A fitted model's guesses for known or invented materials (not calculations):

amorphous Ga21Ti79 by ML-r²SCAN+rVV10 (remark: a learned potential made the glass) → average coordination number 12
amorphous Al63W27Si10 by ML-r2SCAN (remark: a learned potential made the glass) → average coordination number 11
amorphous C93Hf7 at 3.021 g/cm³ by ML-r²SCAN+rVV10 (remark: a learned potential made the glass; the potential biases the coordination) → average coordination number 4
glassy As43W33Se24 by ML-r²SCAN+rVV10 (remark: a learned potential made the glass) → average coordination number 6